Compound & Space group & Functional & C11 [GPa] \\
\hline
Ag4Zn2Bi & Cmmm & ML-DFT-r2SCAN & 106 \\
Ba2GaSnSb & P21/m & ML-r²SCAN+rVV10 & 44 \\
ScNb2Ru & Immm & ML-DFT-r2SCAN & 269 \\
Sr5PdAu2 & I4/mcm & ML-DFT-r2SCAN & 45 \\
CrRu4Al3 & I4/mmm & ML-DFT-r2SCAN & 406 \\
Tb4ZnSi3 & Pmm2 & ML-DFT-r2SCAN & 158 \\
LaMoON2 & P2_1/c & ML-DFT-r2SCAN & 339 \\
TiWN3 & R32 & ML-DFT-r2SCAN & 537 \\
TiGeTe4 & P2/m & ML-r²SCAN+rVV10 & 65 \\
YPtSn & P6_3mc & ML-DFT-r2SCAN & 193 \\
NiGa4Al & I4/mcm & ML-DFT-r2SCAN & 178 \\
BaPdHg2In & P4/mmm & ML-DFT-r2SCAN & 104 \\
Zr2PtAg & P2_1/m & ML-DFT-r2SCAN & 193 \\
Y3Zr2Ta3ZnPt3 & P-4m2 & ML-DFT-r2SCAN & 208 \\
RbLaSiS4 & P2_1 & ML-r²SCAN+rVV10 and HSE06 & 56 \\
La4CoRh & C2/m & ML-DFT-r2SCAN & 38 \\